formula & space group & functional & calculated density [g/cc] \\
\hline
Mg$_4$Ag$_3$Al & #123 & ML-revTPSS & 5.11 \\